Within ML-DFT-r2SCAN, B–Al–Zr–O glass (26.1 at.% B, 11.1 at.% Al, 2.4 at.% Zr and 60.5 at.% O) (remark: a learned potential made the glass) is found to have a static dielectric constant of 5.3. GeAsSbS glass (atomic ratio Ge:As:Sb:S = 11:14:14:61) was studied in ML-DFT-r2SCAN (remark: a learned potential made the glass), where its static dielectric constant equals 10. Within ML-DFT-r2SCAN, amorphous Hf36Si34Al30 oxide (remark: a learned potential made the glass) is found to have a static dielectric constant of 10. Within ML-DFT-r2SCAN, Ti–Ta–Ge–O glass (24.6 at.% Ti, 6.1 at.% Ta, 1.6 at.% Ge and 67.7 at.% O) (remark: a learned potential made the glass) is found to have a static dielectric constant of 26. amorphous Si36Al41Se23 was studied in ML-DFT-r2SCAN (remark: a learned potential made the glass), where its static dielectric constant equals 12. Within ML-DFT-r2SCAN, amorphous Al41Bi33B26 oxynitride with 38% N (remark: a learned potential made the glass) is found to have a static dielectric constant of 14. Within ML-DFT-r2SCAN, Si–Ge–Sr–O glass (16.6 at.% Si, 11.2 at.% Ge, 8.3 at.% Sr and 63.9 at.% O) (remark: a learned potential made the glass) is found to have a static dielectric constant of 7.1. amorphous Ag46Bi29Si15Zn10 oxide was studied in ML-DFT-r2SCAN (remark: a learned potential made the glass), where its static dielectric constant equals 18. amorphous Al75As25 oxide was studied in ML-DFT-r2SCAN (remark: a learned potential made the glass), where its static dielectric constant equals 9. Within ML-DFT-r2SCAN, Ta–Al–Zr–O glass (24.4 at.% Ta, 3.3 at.% Al, 2.1 at.% Zr and 70.2 at.% O) (remark: a learned potential made the glass) is found to have a static dielectric constant of 17. Ge–Te–Ti–Nb–O glass (13.4 at.% Ge, 7.8 at.% Te, 7.2 at.% Ti, 4.2 at.% Nb and 67.4 at.% O) was studied in ML-DFT-r2SCAN (remark: a learned potential made the glass), where its static dielectric constant equals 14. Within ML-DFT-r2SCAN, Ti–Hf–Lu–O glass (24.08 at.% Ti, 8.7 at.% Hf, 0.67 at.% Lu and 66.56 at.% O) (remark: a learned potential made the glass) is found to have a static dielectric constant of 27.